ML-DFT (PBEsol) predicts that the sodium thallium vanadium oxide Na2TlVO4 (No. 121) has a static permittivity of 16.7.